These calculated values have been blurred a little, so none is exact.

[approximate r2SCAN] The E(2+/+) - E$_{VBM}$ for a missing oxygen atom next to a substitutional fluorine impurity at the oxygen site in hexagonal La$_2$O$_3$ (P$\bar{3}$m1) is about 3.6 eV.
Entry for TiGa$_3$/SiGe (100) (remark: this method failed its lab check): approximate r2SCAN with HSE06 band edges n-type Schottky barrier = 0.75 eV.
Applied to a P6$_3$/mmc Cr$_2$AlC (10$\bar{1}$0)/Fm$\bar{3}$m NaBr (100) Schottky contact (remark: this method failed a lab check: a barrier's change between two metals on one substrate), approximate r2SCAN+rVV10 with HSE06 band edges gives the p-type Schottky barrier as about 3.5 eV.
Applied to a substitutional yttrium impurity at the hafnium site next to a substitutional lanthanum impurity at the zirconium site in monoclinic ordered Hf$_{0.5}$Zr$_{0.5}$O$_2$ (Pc, ordered alloy structure), approximate PBE0 gives the binding energy E$_b$ (La$_{\mathrm{Zr}}^{-}$ + Y$_{\mathrm{Hf}}^{-}$ → (La$_{\mathrm{Zr}}$-Y$_{\mathrm{Hf}}$)$^{2-}$, > 0 is attractive) as -0.18 eV.
Checked the approximate r2SCAN (VASP, relaxed) dopant segregation energy referenced to the bulk for B substituting for Si in plane 5 (site 1, 4 Si neighbors) at the a-Ti$_{0.50}$Si$_{0.50}$/Si interface, sample 5 and got about -0.82 eV.
According to approximate HSE06, the E(3+/+) - E$_{VBM}$ for a substitutional silicon impurity at the hafnium site next to a substitutional nitrogen impurity at the oxygen site in ferroelectric orthorhombic HfO$_2$ equals about 1.75 eV.
Result for a substitutional nitrogen impurity at the oxygen site next to a substitutional fluorine impurity at the oxygen site in hexagonal La$_2$O$_3$ (remark: the host may rearrange around F_O–N_O(+5); F_O–N_O(+5) may not be converged; N_O(+4) may not be converged), approximate r2SCAN level, binding energy E$_b$ (F$_{\mathrm{O}}^{+}$ + N$_{\mathrm{O}}^{4+}$ → (F$_{\mathrm{O}}$-N$_{\mathrm{O}}$)$^{5+}$, > 0 is attractive): -0.21 eV.
As for P$\bar{4}$m2 Si$_3$Ge (112) [diamond structure (110)] on a Fm$\bar{3}$m HgF$_2$ (110) substrate, the ΔE$_v$ (Si$_3$Ge relative to HgF$_2$) with approximate r2SCAN+rVV10 with HSE06 band edges comes out at 3.07 eV.
For interstitial vanadium diffusion in θ-Al$_2$O$_3$ (C2/m, triply positive, unpaired electrons: 2), we find the approximate HSE06 migration barrier along [0 1 0] to be 0.7 eV.
At the approximate PBE0 level, the binding energy E$_b$ (C$_{\mathrm{N}}^{+}$ + O$_{\mathrm{i}}^{0}$ → (C$_{\mathrm{N}}$-O$_{\mathrm{i}}$)$^{+}$, > 0 is attractive) for oxygen in an interstitial position next to a substitutional carbon impurity at the nitrogen site in beta-Si$_3$N$_4$ is about 2.1 eV.
Approximate HSE06 predicts the partitioning energy (bulk In$_{0.5}$Al$_{0.5}$P minus bulk In$_{0.5}$Ga$_{0.5}$P) for Sn replacing Al, Ga or In at the interface of In$_{0.5}$Al$_{0.5}$P grown on (001) In$_{0.5}$Ga$_{0.5}$P (1.55×10¹⁴ cm⁻²) to be about 0.03 eV.
If approximate HSE06 is used for N on O's site next to Sn on Hf's site in monoclinic HfO2 (P21/c) (remark: some electrons of N_O–Sn_Hf(-3) may be the host's own), the resulting E(-/3-) - E$_{VBM}$ is about 4.93 eV.
We consider MoTe2 on WTeS, for which the approximate r2SCAN+rVV10 with HSE06 band edges ΔE$_c$ (MoTe$_2$ relative to WTeS) is about 0.60 eV.
The entry for F$\bar{4}$3m InP (110) on a Cmc2$_1$ BaZnF$_4$ (010) substrate records the approximate r2SCAN+rVV10 with HSE06 band edges ΔE$_v$ (InP relative to BaZnF$_4$) as about 4.55 eV.
